Learned estimates of DFT results for real and hypothetical materials (not first-principles results):

When a (110)-oriented tetragonal Co2HfSnO6 surface (space group #98) is calculated with an ML model of the study of adsorption in HSE06+D4 (starting from r2SCAN's structures), the hydrogen adsorption energy E_ads at the HSE06-D4 level is -0.43 eV.